Predictions of a model fitted to DFT for known or invented materials (not first-principles results)

PbS (100)/4H SiC (11-20) junction; ML-r²SCAN+rVV10 (remark: this method failed a lab check); work of separation per unit area: 1.5 J/m^2
Pb3Mn4RaF24 (No. 194); ML-r²SCAN+U; electron effective mass: 14 m0
GaAs/In0.0625Al0.9375As0.5Sb0.5 on GaAs0.9375P0.0625(001); ML-HSE06 + spin-orbit coupling (remark: this method failed a lab check); barrier height for electrons going from GaAs to In0.0625Al0.9375As0.5Sb0.5: 0.0 eV
CdSe/Hg0.25Cd0.1875Mg0.5625S0.75Te0.25 on CdTe(001); ML-HSE06 + spin-orbit coupling (remark: this method failed a lab check); barrier height for electrons going from CdSe to Hg0.25Cd0.1875Mg0.5625S0.75Te0.25: 0.3 eV
largely disordered Pt3Sr/a-ZrO2 interface; ML-DFT-r2SCAN (remark: a learned potential made the glass; this method failed a lab check); effective workfunction Φ_eff: 4.2 eV
Al(111) on Ta3N5(011) (pseudobrookite structure); ML-r²SCAN+rVV10 with HSE06 band edges; n-SBH: 0.1 eV
Cd (10-10)/1L BiOI contact; ML-r²SCAN+rVV10; ideal work of separation (unrelaxed): 0.3 J/m^2
HfCoSr4O8 (No. 39); ML-r²SCAN+U (remark: without LO-TO splitting); highest optical phonon frequency at Γ: 729 cm^-1
SrCuGe2O6 (P21/c); ML-DFT-r2SCAN; electron effective mass: 19 m0
Ca4LaCu3O9 (Pm-3n); ML-DFT-r2SCAN; B0: 138 GPa
Pt (001) deposited on LaInO3 (010); ML-r²SCAN+rVV10 with HSE06 band edges; n-SBH: 2.4 eV
Fm-3m SrF2(111) on Cmcm BaPdS2(110); ML-r²SCAN+rVV10 with HSE06 band edges; barrier height for holes going from SrF2 to BaPdS2: -5.3 eV